Crystal  Symmetry  Method  Vibrational contribution to the free energy at 100 K [meV per atom]
Ag2CdSnSe2S2  P-1  ML-r²SCAN  16.4
Ca2GeS3F2  No. 62  ML-r²SCAN  39.4
Cu2TeSeS2  No. 9  ML-r²SCAN+rVV10  23.3
strontium zinc arsenide (Sr2ZnAs2)  No. 72  ML-r²SCAN+rVV10  17.5
barium tin nitride (BaSnN2)  No. 64  ML-r²SCAN  48.4
EuBrI  No. 62  ML-r²SCAN+rVV10  5.4
BaLaCoRuO6  No. 146  ML-r²SCAN+U  53.6
ordered Hf0.8Ti0.2C  No. 87  ML-r²SCAN  68.4